ML estimates for possibly hypothetical materials (not first-principles results):

Formula; Symmetry; System; Method; Remark; Result
Bi1 Cu1 Ge1 Sc2; No. 194; -; ML-r2SCAN; -; formation energy -0.68 eV/atom
La9InAl2; P4/mmm; -; ML-r2SCAN; -; electron-phonon resistivity at 300 K 128 micro-ohm cm
Pt1 Ta1; No. 166; -; ML-PBEsol + SOC; -; electron-phonon resistivity at 300 K 38.7 micro-ohm cm
C₇H₁₄BiNO₂S₂; No. 4; -; ML-r2SCAN+rVV10; -; estimated energy gap 3.39 eV
O6 Sb1 Y3; No. 163; -; ML-r2SCAN; -; bulk modulus B_0 129 GPa
β-Al₀.₂₅In₀.₅Ga₁.₂₅O₃/β-Al₁.₂₅Ga₀.₇₅O₃ heterojunction, (010) orientation, at the in-plane lattice constant of β-Al₀.₂₅Ga₁.₇₅O₃; -; -; an ML model of a dielectric-dependent hybrid + SOC; this method failed a lab check; VBO (first layer − the second layer) 0.24 eV
Na4SnS4; P-421c; (110) surface; ML-r2SCAN+rVV10; -; VBM depth below vacuum 4.85 eV
Nb3 O24 P6 Ti1; No. 1; -; ML-HSE06; -; estimated energy gap 1.35 eV
TiRh₃ in contact with gallium arsenide (100); -; -; ML-r2SCAN with HSE06 band edges; this method failed a lab check; n-type barrier height 0.61 eV
Ba3V4S13; P-1; (10-1) surface, from the bulk band edges; ML-r2SCAN; -; VBM depth below vacuum 5.40 eV
Mg6 S7 Se1 Zn2; No. 12; -; ML-r2SCAN; -; lattice contribution to the thermal conductivity at 300 K (directional average, single isotope per element, r2SCAN + BTE) 4.2 W/m-K
(100)-oriented Sc2 Se3 Sn1 surface; No. 1; -; ML-vdW-DF3-opt2; -; electron work function 4.48 eV